None of the values below was calculated or measured; each is a machine-learned estimate of what the named method would yield. Some random noise has been added.

The binding energy (energy released when two neutral defects form a neutral pair) that ML-predicted HSE06 assigns to silicon with Y substituting for Si sitting right next to In on a host lattice site is 1.0 eV.
The ML-predicted r2SCAN functional places the segregation energy for the Pt_i defect at the junction of Zn and Si(111) (remark: an idealized interface) at -2.4 eV.
Note on an extra W atom between lattice sites located at the Ge(110)/Pt3Sn boundary (remark: an idealized interface): interface segregation energy (referenced to the dopant inside the semiconductor, negative if the best interface site attracts it) with ML-predicted r2SCAN is -3.7 eV.
For Hf5Ge3 on SiGe(001) with an extra C atom between lattice sites at the interface (remark: an idealized interface), ML-predicted r2SCAN gives the dopant segregation energy as -2.2 eV.
The ML-predicted r2SCAN value of the segregation energy (minimum dopant energy over interface sites minus its energy within the semiconductor) for Nb on SiGe(001) with P at a site normally held by Si at the interface (remark: an idealized interface) is -1.65 eV.
Turning to an interface holding F at a coverage of 0.20 ML between Ni(111) and TaN-ended TaN(11-21) (ε-TaN structure) (remark: this method has passed no lab check, and failed one on pairs that react), the ML-predicted r2SCAN+rVV10 separation energy per unit area (after relaxation, impurity kept on the side that minimizes the energy) amounts to 1.47 J/m2.
